Machine-learning estimates, not calculations

hexagonal Ti3Se4(11-20)/orthorhombic PdSi(011) | ML-r²SCAN+rVV10 | interface separation energy: 0.73 J m⁻²
cubic Ir(100)/cubic VRh3(111) | ML-r²SCAN+rVV10 | interface separation energy: 5.61 J m⁻²
Co(0001) on LaGaO3(120) (orthorhombic perovskite structure) | ML-r²SCAN+rVV10 (remark: this method failed a lab check: a work of adhesion's change between two substrates) | work of interfacial separation per unit area: 1.4 J m⁻²
tetragonal MoB(001)/cubic Cu(100) | ML-r²SCAN+rVV10 | interface separation energy: 3.87 J m⁻²
cubic Cu(100)/orthorhombic ThSe2(100) | ML-r²SCAN+rVV10 (remark: this method failed a lab check: work of separation) | interface separation energy: 1.08 J m⁻²
P63/mmc Sc2O2S(0001) on I4/m CsAgO(110) | ML-r²SCAN+rVV10 | interface separation energy: 0.39 J m⁻²
tetragonal BaHfN2(001)/rhombohedral BaSnF6(11-20) | ML-r²SCAN+rVV10 | interface separation energy: 0.61 J m⁻²
tetragonal MoO2(001)/orthorhombic ScAlN2(010) [wurtzite (10-10)] | ML-r²SCAN+rVV10 (remark: this method failed a lab check: work of separation) | interface separation energy: 2.81 J m⁻²